Surrogate-model predictions

| Compound | Symmetry | System | Theory | Remark | Result |
|---|---|---|---|---|---|
| ZnSe | - | interstitial Hf [+4], zinc-blende | ML-estimated r2SCAN | - | migration enthalpy 1.6 eV |
| 2H-MoS2 | P63/mmc | nearest-neighbour configuration of the B_Mo substitutional defect and La occupying one Mo site | ML-HSE06 | - | defect-pair binding energy for B_Mo(0) + La_Mo(0) → B_Mo–La_Mo(0) 1.78 eV |
| hcp Ru | - | Cu(Ru) diffusing via V(Ru) | ML-estimated r2SCAN | - | energy barrier for diffusion (excluding formation) 2.08 eV |
| α-Al2O3 | R-3c | As_Al substitution next to Ge on the Al site | estimated HSE06 | - | binding energy (positive if they attract) (As_Al(0) + Ge_Al(+1) → As_Al–Ge_Al(+1)) 0.16 eV |
| monoclinic HfO2 | P21/c | complex of O at a Hf site and P on the O site | estimated HSE06 | shallow levels aren't counted | thermodynamic charge transition level (-2/-3) from the valence band 3.81 eV |
| 4H-SiC | P63mc | complex of a Ni atom at an interstitial site and an extra, interstitial O atom | estimated HSE06 | - | charge-conserving binding energy for Ni_i(+1) + O_i(0) → Ni_i–O_i(+1) 1.15 eV |
| BAs | F-43m | Hf migration by the interstitial mechanism, zinc-blende, charge +1 | ML-r2SCAN | - | migration barrier 2.76 eV |
| diamond-cubic Ge | - | nearest-neighbour configuration of the Li_Ge substitutional defect and the Na_i defect | estimated HSE06 | shallow levels aren't counted | location of ε(0/-2) above the valence band edge 0.26 eV |
| ZnTe | F-43m | fluorine hopping via vacancies, zinc-blende, on Te's site, paired with a vacancy of Te, charge +1 | ML-predicted HSE06 | - | migration energy 1.99 eV |
| crystalline InGaZnO4, with Ga and Zn ordered in rows | - | vacancy left by a missing Zn atom in the first coordination shell of the Mn-on-Zn substitution | ML-predicted HSE06 | shallow levels aren't counted | -1/-2 level relative to the VBM 2.12 eV |
| bixbyite In2O3 | - | interstitial N atom immediately neighbouring Ga at a site normally held by In | estimated HSE06 | - | binding energy (attraction positive) for Ga_In(0) + N_i(+1) → Ga_In–N_i(+1) 0.55 eV |
| wurtzite GaN | - | interstitial Na atom immediately neighbouring F at a site normally held by N | ML-estimated HSE06 | - | neutral complex dissociation energy 0.44 eV |
| ZrO2 | P21/c | Nb migration by the interstitial mechanism, monoclinic, charge +4 | ML-r2SCAN | - | hopping barrier for long-range diffusion 2.33 eV |
| orthorhombic Si2N2O | - | complex of the Ta-on-Si substitution and Ca occupying one Si site at nearest-neighbour separation | ML-estimated HSE06 | - | fixed-charge binding energy (q = +1) 1.01 eV |
| tungstenite (WS2) | P63/mmc | complex of Ga on the W site and an extra, interstitial K atom | surrogate HSE06 | shallow levels aren't counted | 0/-1 charge-state transition energy above the VBM 0.21 eV |
| ZrSiO4 | - | interstitial Fe atom in charge state +2, zircon-type | ML-estimated r2SCAN | - | hopping barrier for long-range diffusion 0.55 eV |
| SiGe, ordered as zinc blende (the real alloy is random) | - | interstitial Zr atom with charge +4 | surrogate r2SCAN | - | long-range migration barrier 1.93 eV |
| monoclinic Ga2O3 | - | Zr at a site normally held by Ga paired with substitutional As on the O site at nearest-neighbour distance | ML-HSE06 | - | association energy for As_O(+3) + Zr_Ga(+1) → As_O–Zr_Ga(+4) -1.26 eV |
| B4 ZnO | - | Re on Zn's site next to interstitial Na | ML-estimated HSE06 | shallow levels aren't counted | ε(+1/0) above the valence band maximum 2.51 eV |
| zinc-blende GaAs | F-43m | substitutional titanium on the gallium sublattice beside sodium on the gallium site | ML-HSE06 | - | pair binding energy (Na_Ga(-1) + Ti_Ga(+1) → Na_Ga–Ti_Ga(0)) 0.51 eV |
| rhombohedral LaAlO3 | - | nearest-neighbor pair of tin at an aluminum site and cadmium replacing an aluminum atom | ML-predicted HSE06 | - | binding energy (positive if they attract) (Cd_Al(+1) + Sn_Al(+1) → Cd_Al–Sn_Al(+2)) -0.03 eV |
| Cu2O | Pn-3m | W migration by the interstitial mechanism, cuprite, charge +1 | ML-r2SCAN | - | migration barrier 1.04 eV |
| GeO2 | - | interstitial In atom carrying total charge +3, rutile | ML-predicted r2SCAN | - | migration barrier 0.58 eV |
| HfZrO4 | Pc | complex of a single O interstitial and substitutional Ge on the Hf site at nearest-neighbour separation, an ordered alloy | estimated HSE06 | shallow levels aren't counted | energy of the -2/-4 transition below the conduction band bottom 1.2 eV |
| alpha-quartz SiO2 | P3221 | Li occupying one Si site and Sn substituting for Si side by side | surrogate HSE06 | - | binding energy (positive if they attract) (between neutral defects) 1.13 eV |
| GaSb-I | - | Ba_Ga substitution next to scandium substituting for gallium | ML-predicted HSE06 | - | pair binding energy at total charge -1 0 eV |
| Si | Fd-3m | migration of interstitial Au, diamond-cubic, charge -1 | ML-r2SCAN | - | energy barrier for diffusion (excluding formation) 0.57 eV |
| CaF2 | Fm-3m | Lu on Ca's site next to Mg on Ca's site | estimated HSE06 | - | binding energy associated with Lu_Ca(-1) + Mg_Ca(0) → Lu_Ca–Mg_Ca(-1) 0.34 eV |
| In0.5Ga0.5As, with In and Ga in alternate (001) planes (the real alloy is mostly random) | - | interstitial Ru [+2] | ML-r2SCAN | - | rate-limiting migration barrier 0.85 eV |
| BeO | - | Ti_Be with a neighbouring V_Be with charge -2, wurtzite | ML-estimated r2SCAN | - | kinetic barrier to long-range diffusion 2.42 eV |
| diamond | - | 0 state of Te interstitial | ML-r2SCAN | - | activation energy for migration 5.91 eV |
| rock-salt MgO | - | complex of P replacing an O atom and Ti in place of one Mg atom | ML-predicted HSE06 | - | binding energy evaluated at the valence band's top -2.61 eV |